# Output of a DFT surrogate

With ML-DFT (r2SCAN), we obtain for Y2ZrMo (space group P4/mmm) a plasma energy of 4.02 eV.
With ML-DFT (r2SCAN), we obtain for Hf2CCl2 (space group R-3m, no. 166) a plasma energy of 3.07 eV.
With ML-r2SCAN+rVV10, we obtain for Mn2VS6 (space group C2/m, no. 12) a plasma energy of 1.60 eV.
With ML-DFT (r2SCAN), we obtain for Y8InCe5 (space group I-4, no. 82) a plasma energy of 1.07 eV.